Machine-learning estimates, not calculations

When an extra Cu atom between lattice sites in the first coordination shell of a single Cu interstitial in alpha-Al2O3 (R-3c) is calculated with estimated HSE06 (remark: shallow levels aren't counted), the energy of the 0/-2 transition above the valence band top is 7.74 eV.
When the Cd_Ga-P_Ga complex in hexagonal GaN is calculated with surrogate HSE06, the binding energy for Cd_Ga(-1) + P_Ga(+2) → Cd_Ga–P_Ga(+1) is 1.18 eV.
When a complex of hafnium in place of one silicon atom and potassium substituting for silicon in β-Si3N4 is calculated with surrogate HSE06, the neutral binding energy is 0.74 eV.
We ran estimated HSE06 on a complex of a Na_Ga substitution and substitutional W on the Ga sublattice in InGaZnO4 (P2/m) (an ordered alloy) and found that its binding energy of the complex formed via Na_Ga(-1) + W_Ga(+3) → Na_Ga–W_Ga(+2) is 1.49 eV.
When interstitial iron beside titanium replacing a hafnium atom in monoclinic HfO2 is calculated with surrogate HSE06, the energy gain upon Ti_Hf(0) + Fe_i(+2) → Ti_Hf–Fe_i(+2) is 0.54 eV.
When tin substituting for yttrium beside germanium at an yttrium site in bixbyite Y2O3 is calculated with estimated HSE06, the complex binding energy, Ge_Y(-1) + Sn_Y(+1) → Ge_Y–Sn_Y(0) is 0.6 eV.
We ran ML-estimated HSE06 on Mg on Hf's site next to interstitial Be in hafnon (HfSiO4) and found that its stabilization energy of the pair in Mg_Hf(-2) + Be_i(0) → Mg_Hf–Be_i(-2) is 0.42 eV.
When a nearest-neighbor pair of an extra, interstitial chlorine atom and yttrium replacing an indium atom in cubic InP (F-43m) is calculated with estimated HSE06, the Fermi-level-dependent binding energy at the valence band's top is 0.34 eV.